a-Zr–Al–La–O (16.5 at.% Zr, 13.6 at.% Al, 6.6 at.% La and 63.3 at.% O) | ML-r2SCAN with HSE06's shift (remark: a learned potential made the glass; this method failed a lab check) | estimated Eg (Tauc) 5.41 eV
a-GeAsPTe (atomic ratio Ge:As:P:Te = 22:23:15:40) | ML-r2SCAN with HSE06's shift (remark: a learned potential made the glass; this method failed a lab check) | estimated Eg (Tauc) 0.54 eV
a-B–Al–O–N (32.1 at.% B, 11.3 at.% Al, 39.6 at.% O and 17 at.% N) | ML-r2SCAN with HSE06's shift (remark: a learned potential made the glass; this method failed a lab check) | estimated Eg (Tauc) 5.41 eV
a-Nb–Ti–O (19.3 at.% Nb, 10.8 at.% Ti and 69.9 at.% O) | ML-r2SCAN with HSE06's shift (remark: a learned potential made the glass; this method failed a lab check) | estimated Eg (Tauc) 4.10 eV